Machine-learned estimates follow: all values approximate what the named method would give, and none is a calculation or measurement. Some random noise has been added.

Method: ML-predicted DFT-HSE06; property: binding energy (positive if they attract) (between neutral defects); structure: the cadmium-chlorine pair (Cd(Ge)–Cl(Ge)) in germanium (Ge); value: 1.6 eV.
If you need the interstitial-to-cluster binding energy for interstitial Zr held at a dopant-vacancy complex of composition Ge2V in Si (remark: all defects neutral), ML-predicted DFT-HSE06 gives 3.37 eV.
The value we adopt for the ML-predicted DFT-HSE06 binding energy E_b for neutral pair from neutral constituents (positive if bound) of Au on Si's site next to In on Si's site in diamond cubic Si (Fd-3m) is 0.9 eV.
The ML-predicted DFT-HSE06 result for the E_bind (isolated defects minus complex) for neutral defects of Se_Si–B_Si in zinc-blende Si0.5Ge0.5 (ordered arrangement of the alloy atoms) is 1.6 eV.
[ML-predicted DFT-HSE06] The binding energy (positive if they attract) (between neutral defects) for a H$_{i}$-Hf$_{Si}$ pair in silicon is 0.9 eV.
According to ML-predicted DFT-HSE06, the total cluster binding energy for a vacancy with two Zn and two C on neighbouring lattice sites in Ge (germanium) (remark: all defects neutral) equals 2.4 eV.
The E_bind for neutral defects (positive = bound) obtained with ML-predicted DFT-HSE06 for W_Si-Br_Si in zinc-blende Si0.5Ge0.5 (ordered alloy) is about 1.6 eV.
The ML-predicted DFT-HSE06 prediction for the association energy (> 0 is attractive) for neutral pair from neutral constituents of Sr_Si–Li_i in diamond cubic silicon (No. 227) is 1.6 eV.
In this work, the binding energy (positive if they attract) (between neutral defects) for a Na_{Si}-Feᵢ pair in Si-I at the ML-predicted DFT-HSE06 level is 2.3 eV.
With ML-predicted DFT-HSE06, the neutral-interstitial binding energy for the Hf interstitial bound to a single Se4V defect in diamond cubic Si (Fd-3m) is 1.3 eV.
